Approximate values from a learned model for known or invented materials (not calculations)

Ta0.82W0.18O2.59 glass was studied in ML-r2SCAN+rVV10 (remark: a learned potential made the glass), where its per-atom formation energy equals -2.87 eV atom⁻¹.
Within ML-DFT (r2SCAN), the (10-1) surface of Y5HfN6 in C2/m is found to have a surface energy γ of 1.22 J/m².
Fe4In2O9 in P-1, #2 was studied in ML-DFT (r2SCAN), where its shear modulus of elasticity equals 68 GPa.
Within ML-r2SCAN+rVV10, Sn(100) on TiAl-ended Ti3AlN(111) (antiperovskite structure) (remark: this method failed a lab check) is found to have an ideal work of separation (W_sep) of 2.82 J/m².
the nickel(001)–diamond-type carbon(001) interface was studied in ML-r2SCAN+rVV10 with HSE06 band edges, where its electron barrier height equals 4.38 eV.
Within ML-DFT (r2SCAN), Fe65Ni13Y8Zr14 glass (remark: a learned potential made the glass) is found to have a mass density of 7.20 g/cm^3.
Ta0.54Al0.26Nb0.2O2.24 glass was studied in ML-r2SCAN+rVV10 (remark: a learned potential made the glass), where its E-modulus equals 90 GPa.
CsLaSnS4 in Pm, #6 was studied in ML-r2SCAN+rVV10, where its valence-band hole effective mass equals 1.28 m0.